Estimates, from a fitted model

ML-estimated high-frequency dielectric constant:
V4SiS8 [F-43m] | 11.3
SnAg₂BaO₄ | 4.32
Cd2Si | 17.5
CuF | 3.43
Na₄B₉S₉ | 4.73
Zr₂Dy₂O₇ | 4.23
CoAl₂S₄ | 6.2